Estimated by a model fitted to DFT

1. 4H-SiC (P63mc), 1NN complex of a single F atom replacing C with Pt on the Si sublattice: ML-HSE06 binding energy evaluated at mid-gap 3.01 eV